formula  symmetry  case  functional  remark  result
NbTe2(10-1) (C2/m) on NaN3(11-20) (R-3m)  -  -  ML-r2SCAN+rVV10 with HSE06 band edges  this method failed a lab check  electron barrier 4.03 eV
(100) CsPt4Ge4 surface  I422, no. 97  -  ML-r²SCAN  -  work function 2.84 eV
Ba2TeF2  I4/mmm, no. 139  -  ML-r²SCAN  -  hole mass 0.84 m_e
Mg3Tc–ZrO2 interface  -  -  ML-r²SCAN  a learned potential made the glass  unrelaxed work of separation 1.97 J/m²
ZnZrSe3  P-3m1  Se on Zn's site  ML-HSE  further charges may be stable  transition level above valence band (+1/0) 0.24 eV
amorphous Se72Nb28 oxynitride with 19% N  -  -  ML-r2SCAN with HSE06's shift  a learned potential made the glass; this method failed a lab check  estimated Tauc gap 3.37 eV
RhPSe  P2_13, no. 198  Se-site Au, optimal growth conditions for forming the defect  ML-r2SCAN with HSE06 band edges  further charges may be stable  formation energy with Fermi level in mid gap 1.88 eV
amorphous 50.3ZrO2–17Al2O3–32.7SiO2 (mol%)  -  -  ML-r2SCAN+rVV10  a learned potential made the glass  density 3.95 g/cm³
ML WSi2N4 in contact with Mg(0001)  -  -  ML-r2SCAN+rVV10  -  unrelaxed work of separation 0.21 J/m²
Ta3Nb2Ir  Cmmm  -  ML-r²SCAN  -  shear modulus 91 GPa
RbNa3Cu2Ag3As13  Pm  -  ML-HSE  -  estimated band gap 0.59 eV
V3Rh4Ge12  Cmce, no. 64  -  ML-r²SCAN  -  formation energy -0.26 eV/atom
AlxGa1−xAs (x = 0.0625)/AlAs1−xPx (x = 0.125) interface (substrate: GaAs0.875P0.125(001))  -  -  ML-HSE06 with spin–orbit coupling  this method failed a lab check  electron barrier from the first layer into the second -0.06 eV
Pb7PdCr8O32  R3m, no. 160  -  ML-HSE  -  electronic permittivity 4.75
V3B2 contact on InAlAs2(001)  -  -  ML-r2SCAN with HSE06 band edges  this method failed a lab check  electron barrier 0.57 eV
ZnTe/MgSe1−xTex (x = 0.6875) interface (substrate: Zn0.125Cd0.875Te(001))  -  -  ML-HSE06 with spin–orbit coupling  this method failed a lab check  hole barrier from the first layer into the second 0.91 eV
Y3Sc(OH)12  Pm, no. 6  -  ML-vdW-DF3-opt2  -  formation energy -2.04 eV/atom
TiRh9Zn2  P4/mmm, no. 123  -  ML-r²SCAN  -  plasma frequency 4.76 eV
Ca(SCN)2  C2/c, no. 15  Ca-site Sm  ML-r2SCAN with HSE06 band edges  further charges may be stable; 4f levels left out  transition level above valence band (+1/0) 3.26 eV
CuPd(110) on La2O3(0001) (A-type sesquioxide structure)  -  -  ML-r2SCAN+rVV10  this method failed a lab check  work of separation 1.23 J/m²
MgGa2SiAs4  I-42m, no. 121  Mg-site Li, optimal growth conditions for forming the defect  ML-r2SCAN with HSE06 band edges  further charges may be stable  formation energy with Fermi level in mid gap 0.36 eV
Cs2TiSe4  C2/m, no. 12  Cs-site Ca  ML-HSE  further charges may be stable  transition level above valence band (+1/0) 1.70 eV
Hf3SiO8  I-42m, no. 121  neutral Si vacancy, at the Si-rich extreme  ML-r²SCAN  -  formation energy 13.26 eV
Mg2MnN3  Cmc21  -  ML-r²SCAN  -  mean electron effective mass 1.99 m_e